Surrogate-model predictions for materials that may not exist:

We ran ML-r²SCAN on GeNb2Ni3 (space group P6_3/mmc, hexagonal) and found that its plasma frequency is 2.94 eV.